crystal & space group & case & method & remark & result \\
\hline
Ti3La on a-ZrO2 & - & - & ML-DFT (r2SCAN) & a learned potential made the glass; this method failed a lab check & metal gate effective work function 3.6 eV \\
interface of In0.375Al0.625As0.5625P0.4375 with In0.1875Al0.625Ga0.1875P on a (001) Al0.5Ga0.5P substrate & - & - & ML-HSE06 with spin–orbit coupling & this method failed a lab check & conduction-band edge of In0.1875Al0.625Ga0.1875P above that of In0.375Al0.625As0.5625P0.4375 0.1 eV \\
I4/mmm TiH2(112) on I41/amd Mg2NF(001) & - & - & ML-r²SCAN+rVV10 with HSE06 band edges & this method failed a lab check & n-type Schottky barrier 0.9 eV \\
GeAsSe(001) [Pnna] with an IrO2(101) [P4_2/mnm] overlayer, coincidence cell 2 & - & - & ML-r²SCAN+rVV10 with HSE06 band edges & this method failed a lab check & n-type Schottky barrier 1.1 eV \\
Cr4AlY3Ca4O16 & P2 & - & ML-DFT (r2SCAN) & - & predicted band gap Eg 2.3 eV \\
amorphous Hf19.7La10.6Zr6.2O55.3N8.3 & - & - & ML-r²SCAN+rVV10 & a learned potential made the glass & gravimetric density 7.8 g/cm^3 \\
NiB/Si(111) Schottky junction & - & - & ML-r²SCAN with HSE06 band edges & this method failed a lab check & n-type Schottky barrier 0.6 eV \\
BaCO3 & Pmmn & Na on Ba's site & ML-r²SCAN with HSE06 band edges & further charges may be stable & trap level Et − Ev (0/1-) 1.3 eV \\